{"formula": "amorphous Zr0.6Si0.4O2 on InP", "xc": "ML-r²SCAN with hybrid band edges", "remark": "a learned potential made the glass; this method failed a lab check", "conduction-band edge of the insulator above that of the semiconductor [eV]": 2.8}
{"formula": "amorphous La2Si2O7 on SiGe3", "xc": "ML-r²SCAN with hybrid band edges", "remark": "a learned potential made the glass; this method failed a lab check", "conduction-band edge of the insulator above that of the semiconductor [eV]": 3.2}
{"formula": "amorphous Dy0.5Zr0.5O1.5N0.17 on GaN", "xc": "ML-r²SCAN with hybrid band edges", "remark": "a learned potential made the glass; this method failed a lab check; 4f levels left out", "conduction-band edge of the insulator above that of the semiconductor [eV]": 1.3}
{"formula": "4H-SiC covered by a-ScYS3", "xc": "ML-r²SCAN with hybrid band edges", "remark": "a learned potential made the glass; this method failed a lab check", "conduction-band edge of the insulator above that of the semiconductor [eV]": 0.0}